Neural-network predictions for materials that may not exist (not calculations):

With ML-r2SCAN+rVV10, we obtain for melt-quenched amorphous In24.8Zn11.6Si5O58.7 (remark: a learned potential made the glass) a Young's modulus of 100 GPa. Calculations on melt-quenched amorphous Si–B–O–N (32.2 at.% Si, 7.6 at.% B, 28.9 at.% O and 31.3 at.% N) with ML-r2SCAN+rVV10 (remark: a learned potential made the glass) yield a Young's modulus of 148 GPa. With ML-r2SCAN+rVV10, we obtain for amorphous Sn55B24Ca21 oxynitride with 8% N (remark: a learned potential made the glass) a Young's modulus of 94 GPa. With ML-r2SCAN+rVV10, we obtain for amorphous Si56Sr44 oxide (remark: a learned potential made the glass) a Young's modulus of 63 GPa. Calculations on melt-quenched amorphous Te25.5La9.4O65.1 with ML-r2SCAN+rVV10 (remark: a learned potential made the glass) yield a Young's modulus of 44.1 GPa. With ML-r2SCAN+rVV10, we obtain for amorphous Zr69Ta23Nb4Fe4 oxide (remark: a learned potential made the glass) a Young's modulus of 125 GPa. Calculations on amorphous Zr61Ta27P12 with ML-DFT (r2SCAN) (remark: a learned potential made the glass; the modulus is about 15% above a fully relaxed glass's) yield a Young's modulus of 101 GPa. With ML-r2SCAN+rVV10, we obtain for melt-quenched amorphous La19.1Ta9.9Zn5.5Zr2.2O63.3 (remark: a learned potential made the glass) a Young's modulus of 90 GPa.